Compound; Space group; System; Method; Isotopically pure lattice thermal conductivity [W/m-K]
ZnHgSe2; Pmc21; at T = 300 K; ML-r2SCAN+rVV10; 1.0